Values estimated by a neural network for possibly hypothetical materials (not calculations).

[ML-r2SCAN+rVV10] film of Au(001) on MgF2(110) (remark: this method failed a lab check): work of separation = 0.49 J/m²